compound	space group	system	functional	remark	result
ZnxCd1−xTe (x = 0.0625)–Zn0.0625Cd0.8125Mg0.125Te heterointerface, coherently strained to (001)-oriented CdS0.1875Te0.8125	-	-	ML-HSE06+SOC	this method failed a lab check	CBM of Zn0.0625Cd0.8125Mg0.125Te relative to Zn0.0625Cd0.9375Te 0.11 eV
Ag2BaGeSe3S	P1	-	ML-HSE06	-	estimated band gap 1.04 eV
Al2Ba4Te2S5	P4/mbm	Cr(Al) defect	ML-r²SCAN with HSE06 band edges	further charges may be stable	transition level ε(-1/0) measured from the VBM 1.61 eV
Os(0001) on top of MgF2(110) (rutile structure)	-	-	ML-r²SCAN+rVV10 with HSE06 band edges	-	n-type Schottky barrier 3.28 eV